Approximate values from a learned model for real and hypothetical materials (not simulated directly)

We ran ML-r²SCAN+rVV10 on Sn$_2$SrSe$_4$ (space group #23) and found that its hole effective mass is 0.86 m_e.

We ran ML-r²SCAN+rVV10 on ordered Cs$_{0.875}$Li$_{0.125}$Pb (space group #108) and found that its hole effective mass is 0.98 m_e.

When SrNbAsO6 (space group P312) is calculated with ML-r²SCAN+U, the hole effective mass is 4.7 m_e.

We ran ML-r²SCAN+rVV10 on Mg$_3$Rb$_2$K$_2$S$_9$ (space group #217) and found that its hole effective mass is 3.07 m_e.